formula & space group & method & binding energy of the electron polaron [meV] \\
\hline
Mg3Ga2Se6 & R3 & ML-r²SCAN+rVV10 and r²SCAN & 20 \\